Surrogate-model predictions

HfO2 [P21/c], Y migration by the vacancy mechanism, monoclinic, on Hf's site, paired with a vacancy of Hf, charge -5 by estimated r2SCAN -> activation energy for migration 2.88 eV
4H-SiC, interstitially diffusing Cu [+2] by ML-estimated r2SCAN -> hopping barrier for long-range diffusion 1.7 eV
ZnS, interstitial Zr atoms in charge state +1, zinc-blende by ML-predicted r2SCAN -> hopping barrier for long-range diffusion 1.34 eV
quartz-type GeO2, Sb(i) carrying total charge +1 by ML-predicted r2SCAN -> migration enthalpy 0.89 eV
ZrO2 [P42/nmc], interstitially diffusing Ta with charge +3, tetragonal by ML-estimated r2SCAN -> kinetic barrier to long-range diffusion 2.24 eV
SiO2 [P3221], N migration by the interstitial mechanism, α-quartz, charge 0 by ML-estimated HSE06 -> migration energy 1.42 eV
Ga2O3, interstitially diffusing Si in charge state +2, β-phase by ML-predicted r2SCAN -> energy barrier for diffusion (excluding formation) 1.01 eV
GaP [F-43m], interstitial Mo diffusion, zinc-blende, charge 0 by ML-estimated r2SCAN -> migration barrier 1.26 eV
HfSiO4 [I41/amd], migration of interstitial Ag, zircon-type, charge +2 by ML-r2SCAN -> long-range migration barrier 0.29 eV
ZnO [P63mc], molybdenum migration by the interstitial mechanism, wurtzite, charge +4 by ML-estimated r2SCAN -> energy barrier for diffusion (excluding formation) 1.33 eV
Y3Al5O12, substitutional S on the O sublattice diffusing with a O vacancy [0], garnet by surrogate r2SCAN -> migration barrier 3.67 eV
BN, 0 state of Co_i, zinc-blende by ML-r2SCAN -> rate-limiting migration barrier 0.74 eV